1. trigonal PtS2(0001) deposited on tetragonal AgGaSe2(101): ML-r2SCAN+rVV10 (remark: this method failed a lab check) work of interfacial separation 0.25 J/m²
2. cubic ScS(100) deposited on rhombohedral MgPdF6(0001): ML-r2SCAN+rVV10 (remark: this method failed a lab check) work of interfacial separation 5.37 J/m²
3. tetragonal TiAl(110) deposited on orthorhombic SrCaSi(001): ML-r2SCAN+rVV10 (remark: this method failed a lab check) work of interfacial separation 1.44 J/m²
4. monoclinic HfSe3(001) deposited on MgAl3(001) (I4/mmm): ML-r2SCAN+rVV10 (remark: this method failed a lab check) work of interfacial separation 0.86 J/m²
5. P63/mmc InSe(0001) on Pnma Cd2GeAs4(100): ML-r2SCAN+rVV10 (remark: this method failed a lab check) work of interfacial separation 0.24 J/m²
6. cubic Sc3InN(100) deposited on fcc Cu(111), lattice match 4: ML-r2SCAN+rVV10 (remark: this method failed a lab check) work of interfacial separation 2.73 J/m²
7. tetragonal NbP(101) deposited on hexagonal TlInS2(0001): ML-r2SCAN+rVV10 (remark: this method failed a lab check) work of interfacial separation 0.75 J/m²
8. Fm-3m Al(110) on Fm-3m Rb2S(110): ML-r2SCAN+rVV10 (remark: this method failed a lab check) work of interfacial separation 0.74 J/m²
9. rhombohedral KLaO2(10-14) deposited on wolframite InNbO4(010): ML-r2SCAN+rVV10 (remark: this method failed a lab check) work of interfacial separation 1.24 J/m²
10. rhombohedral TlBiS2(10-14) deposited on rock-salt TbTe(100): ML-r2SCAN+rVV10 (remark: this method failed a lab check) work of interfacial separation 1.08 J/m²
11. tetragonal LaOCl(001) deposited on ferroelectric orthorhombic HfO2(110): ML-r2SCAN+rVV10 (remark: this method failed a lab check) work of interfacial separation 0.72 J/m²
12. F-43m InSb(110) on R-3m Ba3V2O8(01-12): ML-r2SCAN+rVV10 (remark: this method failed a lab check) work of interfacial separation 0.48 J/m²